Estimates from a network trained on simulations (not calculations)

When the Ga2SnO3(1 1 -1) surface [C2/m, monoclinic] is calculated with ML-r²SCAN+rVV10, the work function is 4.4 eV.
When YAl0.5In0.5O3/AgNbO3 on Ba0.5Pb0.5Zr0.5Ti0.5O3(001) is calculated with an ML model of a dielectric-dependent hybrid + spin-orbit coupling (remark: this method failed a lab check), the electron barrier from the first layer into the second is -2.7 eV.
We ran ML-r2SCAN on SiFe6Zn5 [C2/m, monoclinic] and found that its energy of formation is 0.0 eV per atom.
We ran ML-r²SCAN+U on a neutral Ga vacancy in K2AlGaCu2F12 [P-1] (Ga-rich) and found that its defect formation energy is 10.2 eV.
When ordered Ti0.75Zr0.25O2 [P2/m, monoclinic] is calculated with ML-DD-r²SCANH with spin-orbit coupling, the estimated band gap is 3.9 eV.
We ran ML-r²SCAN+rVV10 on amorphous Ag55Al21Zr15Ni9 oxynitride with 50% N (remark: a learned potential made the glass) and found that its Young's modulus is 91 GPa.
When scandium oxysulfide (Sc2O2S) [P63/mmc, hexagonal] is calculated with ML-r2SCAN, the estimated band gap is 2.4 eV.
When CaI2 [I41/acd] is calculated with ML-r²SCAN+rVV10, the mean lattice thermal conductivity with one isotope of each element at 300 K by the Boltzmann equation in r2SCAN is 0.8 W/(m K).
When ordered CaBr0.5Cl1.5 [Ima2, orthorhombic] (at 300 K) is calculated with ML-r²SCAN+rVV10, the isotopically pure lattice thermal conductivity is 1.3 W/(m K).
When P4/nmm BaHI(001) on I-43d Bi4Ge3O12(100) is calculated with ML-r²SCAN+rVV10 with HSE06 band edges, the valence offset (film less substrate) is 1.8 eV.
When HfB2 on CdTe(001) is calculated with ML-r2SCAN, the interface energy is 1.9 J/m².
When a-Te0.85Hf0.15O2 is calculated with ML-r²SCAN with HSE06's shift (remark: a learned potential made the glass; this method failed a lab check), the estimated Tauc gap is 3.6 eV.
We ran ML-r2SCAN on a-P0.71B0.29O2.21 (remark: a learned potential made the glass) and found that its static dielectric constant is 4.7.
When a neutral O vacancy in SrRuO3 [I4/mcm] (O-rich) is calculated with ML-r2SCAN, the defect formation energy is 3.8 eV.
When Ti2Ga on top of In2AsP(001) is calculated with ML-r²SCAN with HSE06 band edges (remark: this method failed a lab check), the electron barrier is -0.1 eV.
We ran ML-r²SCAN+rVV10 on a-Si0.69Al0.19B0.12OxNy (N/(N+O) = 0.32) (remark: a learned potential made the glass) and found that its Young's modulus is 120 GPa.
When Mg vacancy migration in Mg4Si21B7 [Amm2, orthorhombic] (ion charge: 3, path: the easiest) is calculated with ML-r²SCAN on a learned potential's paths, the migration barrier is 1.1 eV.
When CuHg2AlTe4 [I-42m] is calculated with ML-HSE06, the electronic permittivity is 10.
We ran ML-r²SCAN+rVV10 on a neutral S-site vacancy (VS) in YBi6SbS12 [P321, trigonal] (S-rich) and found that its defect formation energy is 1.8 eV.
We ran ML-r²SCAN+rVV10 on AcSn2 [P6/mmm] and found that its bulk modulus is 53 GPa.
When BaSr2Ta3Bi3Pt [P63/mmc, hexagonal] is calculated with ML-r2SCAN, the energy of formation is -0.5 eV per atom.
When BaAgTe2 [C2/c, monoclinic] is calculated with ML-HSE06, the estimated band gap is 0.5 eV.
When amorphous Si57Y30Ti13 oxynitride with 17% N is calculated with ML-r2SCAN (remark: a learned potential made the glass), the formation energy is -2.9 eV/atom.
We ran ML-PBE0 on In2VO4(AsO4) [Pmmn, orthorhombic] and found that its electronic permittivity is 3.4.
We ran ML-r²SCAN+U+rVV10 on Li2Mn2FeF10 [P21/c, monoclinic] and found that its estimated band gap is 1.0 eV.
We ran ML-DD-RSH-CAM on antisite Mg on the In sublattice (MgIn) in MgIn2C2 [P-3m1, trigonal] (remark: further charges may be stable) and found that its transition level above valence band (0/-1) is 0.1 eV.
When an As dopant on a Se site (AsSe) in LiSr3TaSe4I3 [P63, hexagonal] is calculated with an ML model of the study of a defect (r²SCAN, against HSE06's band edges, with one trapped carrier's self-interaction removed) (remark: further charges may be stable), the defect's formation energy in mid-gap, under the growth that favours it is 1.0 eV.
When a-Ti0.87Pb0.13OxNy (N/(N+O) = 0.91) is calculated with ML-r²SCAN+rVV10 (remark: a learned potential made the glass), the Young's modulus is 139 GPa.
We ran ML-vdW-DF-cx on Hf8Cd2SnTe9S38 [C2/m, monoclinic] and found that its energy of formation is -0.7 eV per atom.
We ran ML-r²SCAN+rVV10 on Fm-3m KH(100) on I4/mmm WSi2(110) (remark: this method failed a lab check) and found that its work of separation is 0.9 J/m².
When GaAs0.25Sb0.75/Al0.75Ga0.25As0.875Sb0.125 on AlAs(001) is calculated with ML-HSE06 + spin-orbit coupling (remark: this method failed a lab check), the hole barrier from the first layer into the second is 1.1 eV.
We ran ML-r²SCAN+rVV10 on the VS3(0 0 1) surface [P21/m, monoclinic] (from the bulk band edges) and found that its ionization potential is 5.2 eV.